Neural-network predictions for known or invented materials:

Calculations on NaLuS2(10-14) with an In(110) overlayer with ML-r2SCAN+rVV10 (remark: this method failed a lab check) yield a separation work of 0.48 J/m².
With ML-r2SCAN+rVV10 with HSE06 band edges, we obtain for a film of RuAl(110) on MgO(110) an n-SBH of 2.92 eV.
Calculations on the Al–Pd exchange defect in Al9Pd20Rh3 (P21) (charge: 0) with ML-r²SCAN yield an energy cost of swapping two nearby atoms of 0.63 eV.
Calculations on Co on Ge's site in Hg2GeSe4 (I-4) with ML-DD-RSH-CAM (remark: further charges may be stable) yield an acceptor ionization energy (0/-1) of 0.33 eV.
Calculations on InBiP2Se6 (R3) with ML-G0W0 from HSE06 with spin-orbit coupling yield a predicted electronic band gap of 1.65 eV.
Calculations on an YPt3/Ge(110) Schottky junction with ML-r2SCAN with HSE06 band edges (remark: this method failed a lab check) yield an n-SBH of 0.63 eV.
With ML-r2SCAN+rVV10, we obtain for Zr2Ni(211) with an Ag2BaSnS4(010) overlayer (remark: this method failed a lab check) a separation work of 2.64 J/m².
With ML-r2SCAN with HSE06 band edges, we obtain for a Zr2Ga/diamond(001) Schottky junction (remark: this method failed a lab check) an n-SBH of 3.94 eV.
With ML-r2SCAN+rVV10, we obtain for SiYON glass (39.2 at.% Si, 2.5 at.% Y, 10.5 at.% O and 47.8 at.% N) (remark: a learned potential made the glass) a gravimetric density of 3.13 g/cc.
Calculations on the a-Al2O3–crystalline ReRu interface with ML-r²SCAN (remark: a learned potential made the glass; this method failed a lab check) yield a WF_eff of 4.72 eV.
With ML-r²SCAN, we obtain for YIr2Ga (Pmma) an enthalpy of formation of -0.77 eV/atom.
Calculations on Ta on Ag's site in AgCuAl2S4 (I-42m) (in the growth that favours it most) with ML-r2SCAN with HSE06 band edges (remark: further charges may be stable) yield an energy of defect formation with the Fermi level at the gap centre of 3.73 eV.